Surrogate-model predictions

film of cubic Ir(110) on rhombohedral RbTmO₂(0001) | estimated r2SCAN+rVV10 (remark: this method failed a lab check: work of separation) | separation work: 0.54 J m-2
film of bcc V(110) on tetragonal GeO₂(100) | estimated r2SCAN+rVV10 (remark: this method failed a lab check: work of separation) | separation work: 4.77 J m-2
film of Pb(001) on S-ended Ti₂SC(0001) | estimated r2SCAN+rVV10 (remark: this method has passed no lab check, and failed one on pairs that react) | ideal work of separation (W_sep): 0.95 J m-2
Pm-3m Cu3Au(110) on R-3 BiI3(01-12) | estimated r2SCAN+rVV10 (remark: this method failed a lab check: work of separation) | separation work: 1.07 J m-2
film of bcc Cr(100) on cubic Ge(110) | estimated r2SCAN+rVV10 (remark: this method failed a lab check: work of separation) | separation work: 2.75 J m-2
film of B2 PrMg(110) on orthorhombic ScSi(010) | estimated r2SCAN+rVV10 | separation work: 1.64 J m-2
film of rhombohedral CdCN₂(011̄2) on orthorhombic Ta₃N₅(110) | estimated r2SCAN+rVV10 | separation work: 1.25 J m-2
I4/mmm Gd2BiO2(101) on Fm-3m Ir(100) | estimated r2SCAN+rVV10 | separation work: 2.73 J m-2
film of cubic DyH₂(111) on rhombohedral KSmS₂(101̄1) | estimated r2SCAN+rVV10 (remark: this method failed a lab check: work of separation) | separation work: 0.77 J m-2
I4/mmm WSi2(110) on P63/mmc SrAgP(10-12) | estimated r2SCAN+rVV10 (remark: this method failed a lab check: work of separation) | separation work: 1.82 J m-2
In(101) on Ti2N(101) (anti-rutile structure) | estimated r2SCAN+rVV10 (remark: this method has passed no lab check, and failed one on pairs that react) | ideal work of separation (W_sep): 2.45 J m-2
film of orthorhombic ZrSi(001) on B2 PrMg(111) | estimated r2SCAN+rVV10 | separation work: 2.02 J m-2
film of rhombohedral Ni₃Se₂(101̄1) on trigonal CaMg₂N₂(0001) | estimated r2SCAN+rVV10 (remark: this method failed a lab check: work of separation) | separation work: 1.03 J m-2
film of orthorhombic Ir₂Si(001) on β-Ta₂N(101̄0) | estimated r2SCAN+rVV10 | separation work: 4.18 J m-2
film of cubic Ag₂O(110) on rutile CoF₂(110) | estimated r2SCAN+rVV10 | separation work: 0.96 J m-2
film of cubic ZrB₁₂(111) on MoSi2-type TaNi₂(112) | estimated r2SCAN+rVV10 | separation work: 5.37 J m-2